Surrogate-model predictions

{"compound": "zinc-blende SiC", "system": "gallium-scandium pair (Ga_C–Sc_Si)", "method": "ML-estimated HSE", "binding energy E_b (Ga_C• + Sc_Si′ → (Ga_C–Sc_Si)×, positive means attraction) [eV]": 1.2}
{"compound": "beta-Ga2O3", "space_group": "C2/m", "system": "Ca on Ga's site next to Mo on Ga's site", "method": "ML-HSE", "binding energy E_b (Ca_Ga′ + Mo_Ga× → (Ca_Ga–Mo_Ga)′, positive means attraction) [eV]": 0.06}
{"compound": "alpha-Al2O3", "space_group": "R-3c", "system": "Hf on Al's site next to S on O's site", "method": "estimated HSE", "binding energy E_b (Hf_Al× + S_O× → (Hf_Al–S_O)×, positive means attraction) [eV]": 0.36}
{"compound": "rutile SnO2", "system": "tungsten-vacancy pair (W_Sn–V_O)", "method": "ML-HSE", "binding energy E_b (W_Sn× + V_O× → (W_Sn–V_O)×, positive means attraction) [eV]": 0.54}
{"compound": "monoclinic HfO2", "space_group": "P21/c, #14", "system": "carbon-potassium pair (C_O–K_i)", "method": "ML-estimated HSE", "binding energy E_b (neutral defects, positive means attraction) [eV]": 3.31}
{"compound": "beta-Si3N4", "system": "hydrogen-potassium pair (H_i–K_i)", "method": "estimated HSE", "binding energy E_b (H_i′ + K_i• → (H_i–K_i)×, positive means attraction) [eV]": 1.24}
{"compound": "wurtzite GaN", "system": "silver-cadmium pair (Ag_Ga–Cd_Ga)", "method": "estimated HSE", "binding energy E_b (Ag_Ga′ + Cd_Ga′ → (Ag_Ga–Cd_Ga)′′, positive means attraction) [eV]": -0.23}
{"compound": "rutile TiO2", "space_group": "P42/mnm, #136", "system": "lanthanum-tin pair (La_Ti–Sn_Ti)", "method": "ML-HSE", "binding energy E_b (neutral defects, positive means attraction) [eV]": -0.05}
{"compound": "zinc-blende GaAs", "space_group": "F-43m, #216", "system": "nickel-nickel pair (Ni_i–Ni_i)", "method": "estimated HSE", "binding energy E_b (Ni_i× + Ni_i× → (Ni_i–Ni_i)×, positive means attraction) [eV]": 0.26}
{"compound": "diamond-cubic Ge", "space_group": "Fd-3m", "system": "Ga on Ge's site next to Mg on Ge's site", "method": "surrogate HSE", "binding energy E_b (Ga_Ge′ + Mg_Ge′′ + 3 h⁺ → (Ga_Ge–Mg_Ge)×, positive means attraction) [eV]": -0.08}
{"compound": "molybdenite (MoS2)", "space_group": "P63/mmc, #194", "system": "oxygen-selenium pair (O_S–Se_S)", "method": "ML-estimated HSE", "binding energy E_b (O_S× + Se_S× → (O_S–Se_S)×, positive means attraction) [eV]": 0.01}
{"compound": "zinc-blende CdTe", "system": "fluorine-sodium pair (F_Te–Na_Cd)", "method": "ML-predicted HSE", "binding energy E_b (Fermi level in the middle of the gap, positive means attraction) [eV]": 1.04}
{"compound": "BN", "space_group": "F-43m, #216", "system": "arsenic-silicon pair (As_B–Si_B)", "method": "surrogate HSE", "binding energy E_b (As_B•• + Si_B• → (As_B–Si_B)•••, positive means attraction) [eV]": -1.59}
{"compound": "MgO", "space_group": "Fm-3m, #225", "system": "phosphorus-oxygen pair (P_Mg–O_i)", "method": "surrogate HSE", "binding energy E_b (Fermi level at the conduction band minimum, positive means attraction) [eV]": 0.93}
{"compound": "ZrSiO4", "space_group": "I41/amd", "system": "Re on Zr's site next to a vacancy of O", "method": "ML-estimated HSE", "binding energy E_b (neutral defects, positive means attraction) [eV]": 0.84}
{"compound": "alpha-quartz SiO2", "space_group": "P3221", "system": "O on Si's site next to S on O's site", "method": "estimated HSE", "binding energy E_b (O_Si× + S_O× → (O_Si–S_O)×, positive means attraction) [eV]": 3.11}